Approximate values: calculated results with some random noise added.

The approximate HSE06 value of the E<sub>c</sub> − ε(2+/1+) for Cu on Zn's site next to S on O's site in wurtzite ZnO (P63mc) (remark: Cu_Zn–S_O can rearrange into a lower defect) is 2.1 eV.
With the approximate PBE0 functional, the ε(4+/3+) − E<sub>v</sub> for N on O's site next to Sc on Hf's site in monoclinic HfO2 (P21/c) (remark: N_O–Sc_Hf(+4) has rearranged away from the named sites; N_O–Sc_Hf(+3) has rearranged away from the named sites) works out to 1.36 eV.
Here the binding energy of the complex (positive if bound) for neutral defects for As on Si's site next to Ga on Si's site in alpha-quartz SiO2 (P3221) is given by approximate HSE06 as 4.27 eV.
Evaluating the Φ<sub>Bn</sub> shift for B_Si at the a-Zr<sub>0.50</sub>Si<sub>0.50</sub>/Si contact (plane 3, site 1, 4 Si neighbours, sample 1) with approximate r2SCAN (VASP, relaxed) gives about 0.5 eV.
For the junction between In<sub>0.6875</sub>Al<sub>0.3125</sub>As<sub>0.75</sub>P<sub>0.25</sub> and In<sub>0.875</sub>Al<sub>0.125</sub>As<sub>0.75</sub>P<sub>0.25</sub> on InP(001), the conduction-band edge of In<sub>0.875</sub>Al<sub>0.125</sub>As<sub>0.75</sub>P<sub>0.25</sub> above that of In<sub>0.6875</sub>Al<sub>0.3125</sub>As<sub>0.75</sub>P<sub>0.25</sub> expected from approximate HSE06 + spin-orbit coupling is -0.44 eV.
Density functional theory with approximate HSE06 puts the binding energy of the complex (positive if bound) for Fermi level at the conduction band minimum for an oxygen divacancy (V<sub>O</sub>–V<sub>O</sub>) in wurtzite zinc monoxide at about -0.43 eV.
